These notes report only estimates from a machine-learned model of what the named methods would give, not calculations or measurements. Some random noise has been added.

Estimated binding energy Eb for neutral defects (positive = bound) for a La–Mg defect pair (La_Ge–Mg_Ge) in Ge (ML-estimated HSE06): 2.1 eV.
In ML-estimated r2SCAN+rVV10, the work of separation (relaxed separated slabs minus the joined interface, per unit area, with the impurity on its preferred side) associated with Ag(001) in contact with HfGeO4(001) (scheelite type) across an interface containing 13.6 C atoms per square nanometre (remark: this method failed a lab check: a work of adhesion's change between two substrates) is 0.6 J m⁻².
Within ML-estimated HSE06, the E$_{bind}$ for neutral pair from neutral constituents (energy released on pairing) for the Cl$_{i}$–Cl$_{i}$ pair in 2H-MoS$_2$ (#194) comes to about 0.89 eV.
When an overlayer of Ir(111) on RuO2(110) (rutile type) with 1/4 ML of Cl at the buried interface (remark: not checked against measurements) is treated with ML-estimated r²SCAN, the impurity-modified work of separation is 0.1 J m⁻².
Using ML-estimated HSE06, we find that the incremental interstitial binding energy for one B atom in an interstitial position trapped by a monovacancy with four Sn substituted in its first shell in elemental silicon (remark: all defects neutral) is about 4.6 eV.
For TiN(001) in contact with TiSi2(111) (C49 structure) across an interface containing P at 1/2 monolayer coverage (remark: not checked against measurements), the work of adhesion (energy per area to part the interface into relaxed surfaces, leaving the impurity where the energy is lower) expected from ML-estimated r²SCAN is 0.70 J m⁻².
In the case of Co_{i}–Ni_{Ti} in anatase (TiO2), the complex binding energy for neutral pair from neutral constituents (positive means attraction) from ML-estimated HSE06 is 3.7 eV.
Using ML-estimated HSE06, we find that the E_bind (neutral defects, positive = bound) for a complex of niobium at an interstitial site and nitrogen at an interstitial site in elemental silicon is about 2.2 eV.
With exchange and correlation described by ML-estimated r²SCAN, the relaxed film-substrate work of separation for Pt(001)/ZrO2(001) (tetragonal zirconia structure) with 1.2e15 atoms/cm² of Mg between film and substrate (remark: not checked against measurements) is 1.4 J m⁻².
